## Ca10AgTe2(SnTe4)6 [Pbca]
ML-r2SCAN meta-GGA results
enthalpy of formation: -0.96 eV atom⁻¹

## monoclinic Ag2Ga10Co [Cm]
ML-r2SCAN meta-GGA results
enthalpy of formation: 0.02 eV atom⁻¹